Estimates for ideal, clean interfaces

Formula, Method, Remark, Work of separation (WoS) [J/m2]
film of Cmcm ScSi(001) on P63/mcm Ti5Si3(10-10), ML-r2SCAN+rVV10, -, 2.97
film of C2221 BaNb2O6(021) on Fm-3m KH(100), ML-r2SCAN+rVV10, -, 0.46
film of Pnma Co2Si(100) on P42/nmc HfO2(001), ML-r2SCAN+rVV10, this method failed a lab check: work of separation, 2.02
film of Cmcm V2B3(111) on R-3m Bi2Se3(0001), ML-r2SCAN+rVV10, this method failed a lab check: work of separation, 0.75